Values estimated by a neural network for materials that may not exist (not simulated directly).

With ML-HSE06 on a learned potential's paths, we obtain for strontium vacancy diffusion in ordered SrTi0.5Zr0.5O3 (No. 14) (ion charge: 2, path: the easiest) a diffusion energy barrier of 3.31 eV.
Calculations on antimony vacancy diffusion in ordered In0.125Al0.875Sb (No. 216) (ion charge: -3, path: the easiest) with ML-r2SCAN+rVV10 on a learned potential's paths yield a diffusion energy barrier of 2.04 eV.
Calculations on zinc vacancy diffusion in ordered Hg0.4Zn0.6S (No. 44) (ion charge: 1, path: the easiest) with ML-r2SCAN on a learned potential's paths yield a diffusion energy barrier of 1.19 eV.
With ML-r2SCAN+U on a learned potential's paths, we obtain for Al migration by the vacancy mechanism in Al2TeO6 (P42/mnm) (charge: 2, path: the easiest) a diffusion energy barrier of 2.63 eV.
Calculations on bromine hopping between interstitial positions in La5O4(GeO3)2Br3 (No. 12) (ion charge: -1, path: the easiest) with ML-HSE06 on a learned potential's paths yield a diffusion energy barrier of 0.36 eV.
Calculations on niobium vacancy diffusion in Nb16Si17P34 (No. 216) (path: the easiest) with ML-r2SCAN on a learned potential's paths yield a diffusion energy barrier of 3.40 eV.
Calculations on cerium hopping between interstitial positions in Na3Ce2YS6 (No. 12) (ion charge: 1, path: the easiest) with ML-r2SCAN+rVV10 on a learned potential's paths yield a diffusion energy barrier of 1.70 eV.
With ML-r2SCAN on a learned potential's paths, we obtain for phosphorus hopping between interstitial positions in Y2CoP (No. 38) (path: the easiest) a diffusion energy barrier of 1.34 eV.
With ML-r2SCAN+rVV10 on a learned potential's paths, we obtain for silver hopping between interstitial positions in Ag2HgSnSe4 (No. 121) (path: the easiest) a diffusion energy barrier of 0.15 eV.
With ML-r2SCAN on a learned potential's paths, we obtain for Na migration by the vacancy mechanism in NaInS2 (I-42d) (charge: 1, path: the easiest) a diffusion energy barrier of 0.41 eV.
Calculations on oxygen vacancy diffusion in TiO2 (No. 164) (ion charge: -2, path: the easiest) with ML-HSE06 on a learned potential's paths yield a diffusion energy barrier of 0.84 eV.
With ML-HSE06 on a learned potential's paths, we obtain for Se migration by the vacancy mechanism in DyBiSe3 (Pnma) (charge: 2, path: the easiest) a diffusion energy barrier of 0.83 eV.
With ML-HSE06 on a learned potential's paths, we obtain for zinc hopping between interstitial positions in MnAl2Zn2In2PdO12 (No. 14) (ion charge: 2, path: the easiest) a diffusion energy barrier of 0.61 eV.
Calculations on Mg migration by the interstitial mechanism in CuMg3Te4 (P-43m) (charge: 2, path: the easiest) with ML-r2SCAN+rVV10 on a learned potential's paths yield a diffusion energy barrier of 0.47 eV.
Calculations on As migration by the interstitial mechanism in Mg2Si2As3P (C2) (charge: 2, path: the easiest) with ML-HSE06 on a learned potential's paths yield a diffusion energy barrier of 0.47 eV.
With ML-r2SCAN on a learned potential's paths, we obtain for gallium hopping between interstitial positions in AgPtAlGa (No. 216) (path: the easiest) a diffusion energy barrier of 0.24 eV.